Estimated by a model fitted to DFT

Cu15Si4(110) on top of Pt3Ge(112); ML-predicted r2SCAN+rVV10; work of separation (WoS) 3.3 J/m2
Zr3O(0001) on top of Nb(110); ML-predicted r2SCAN+rVV10; work of separation (WoS) 4.3 J/m2
MnIr(112) on top of Ca2Nb2O7(110); ML-predicted r2SCAN+rVV10 (remark: this method failed a lab check: work of separation); work of separation (WoS) 1.4 J/m2
ScSi(010) on top of cubic ZrO2(111); ML-predicted r2SCAN+rVV10 (remark: this method failed a lab check: work of separation); work of separation (WoS) 1.2 J/m2